Approximate values from a learned model for known or invented materials (not first-principles results).

[ML-r2SCAN+rVV10] Ge20H10N4O2 (P-1): elastic stiffness C13 = 15 GPa